Output of a DFT surrogate for materials that may not exist (not simulated directly)

With ML-r2SCAN meta-GGA, we obtain for La12Y3Co30Si4 [Pmmm] a net spin moment of 0.084 μB/atom.

Calculations on InTaMn2 [Fm-3m] with ML-r2SCAN meta-GGA yield a net spin moment of 1.262 μB/atom.